These calculated values have been blurred a little, so none is exact

* Ge-I, Si_Ge-Li_i pair: approximate HSE06 charge-neutral pair binding energy -0.31 eV
* InGaZnO4 (space group P2/m), substitutional Li on the Zn sublattice next to the In vacancy, an ordered alloy: approximate HSE06 (remark: the host may rearrange around Li_Zn–v_In(-1); Li_Zn–v_In can rearrange into a lower defect; the host may rearrange around v_In(0)) binding energy of the -1 complex 0.25 eV
* wurtzite AlN, Ti at a site normally held by Al directly beside the Si-on-Al substitution: approximate HSE06 binding energy for Si_Al(+1) + Ti_Al(0) → Si_Al–Ti_Al(+1) -0.62 eV
* B4 ZnO, Ag_Zn-Mg_Zn complex: approximate HSE06 binding energy, neutral complex from neutral partners 0.17 eV
* monoclinic ZrO2, complex of Ga at a site normally held by Zr and substitutional Al on the Zr site at nearest-neighbour separation: approximate HSE06 binding energy (positive if they attract) (Al_Zr(0) + Ga_Zr(0) → Al_Zr–Ga_Zr(0)) 2.12 eV
* diamond, N on C's site next to S on C's site: approximate HSE06 (remark: N_C–S_C(-1) has rearranged away from the named sites) binding energy when E_F lies at the conduction band's bottom 3.25 eV
* 4H-silicon carbide (space group P6$_{3}$mc), F dopant on a C site next to a vanadium dopant on a Si site: approximate HSE06 E$_{b}$ (F$_\text{C}^{0}$ + vanadium$_\text{Si}^{-}$ -> (F$_\text{C}$–vanadium$_\text{Si}$)$^{-}$, positive means attraction) 1.89 eV
* monoclinic HfO2 (space group P21/c), Mg_Hf-Nb_Hf complex: approximate HSE06 association energy for Mg_Hf(-2) + Nb_Hf(0) → Mg_Hf–Nb_Hf(-2) 0.54 eV
* β-Ga2O3, Cl on the O sublattice adjacent to Ge at a site normally held by Ga: approximate HSE06 complex binding energy with E_F at the host's own trapped hole's level -0.72 eV
* quartz (SiO2) (space group P3221), Mg substituting for Si and the Mg_Si substitutional defect side by side: approximate HSE06 (remark: Mg_Si–Mg_Si(-4) may not be converged; Mg_Si–Mg_Si can rearrange into a lower defect) binding energy of the complex formed via Mg_Si(-2) + Mg_Si(-2) → Mg_Si–Mg_Si(-4) -2.31 eV